Task: estimate the ML-r2SCAN meta-GGA result for a (210)-oriented palladium(IV) oxide surface (space group #205).
Answer: γ_surf 1.54 J m⁻²

Q: What does ML-r2SCAN+rVV10 give for the (100) surface of Cu5Mg2S7 (space group C2)?
A: The γ_surf is 0.63 J m⁻².

Q: What does ML-r2SCAN meta-GGA give for a (201̄)-oriented La₆As₃P₂Te surface (space group #12)?
A: The γ_surf is 0.81 J m⁻².

Q: What does ML-r2SCAN+rVV10 give for the (100) surface of Cl (space group Cmce)?
A: The γ_surf is 0.15 J m⁻².

Q: What does ML-r2SCAN meta-GGA give for a (112̄4)-oriented NaGaGe surface (space group #194)?
A: The γ_surf is 0.61 J m⁻².

Q: What does ML-r2SCAN meta-GGA give for a (110)-oriented Pd₂ZrGa surface (space group #225)?
A: The γ_surf is 1.49 J m⁻².

Task: estimate the ML-r2SCAN meta-GGA result for the (101̄0) face of manganese(II) hexacyanoruthenate(II) (space group #162).
Answer: γ_surf 0.35 J m⁻²

Q: What does ML-r2SCAN meta-GGA give for the (100) surface of Nb4W4SnIn3 (space group P-43m)?
A: The γ_surf is 2.04 J m⁻².